Surrogate-model predictions

[estimated r2SCAN+rVV10] film of body-centered cubic Li(100) on tetragonal NbPd3(001): work of interfacial separation = 2.45 J m-2
[estimated r2SCAN+rVV10] R-3m SnSb2Te4(0001) on Pn-3m Cu2O(111): work of interfacial separation = 0.81 J m-2
[estimated r2SCAN+rVV10] film of bcc Cs(100) on cubic CdS(110) (remark: this method failed a lab check: work of separation): work of interfacial separation = 1.06 J m-2
[estimated r2SCAN+rVV10] film of B2 LiTl(110) on orthorhombic Pb3O4(100) (remark: this method failed a lab check: work of separation): work of interfacial separation = 1.79 J m-2
[estimated r2SCAN+rVV10] film of tetragonal NbP(103) on rhombohedral Sr2NBr(0001) (remark: this method failed a lab check: work of separation): work of interfacial separation = 0.37 J m-2
[estimated r2SCAN+rVV10] film of trigonal CaIr2P2(10-10) on cubic KBr(110): work of interfacial separation = 0.64 J m-2
[estimated r2SCAN+rVV10] film of cubic CdTe(110) on stannite-type Cu2CdSnTe4(101): work of interfacial separation = 0.5 J m-2
[estimated r2SCAN+rVV10] P-3m1 CaMg2Sb2(0001) on F-43m CdS(110): work of interfacial separation = 0.86 J m-2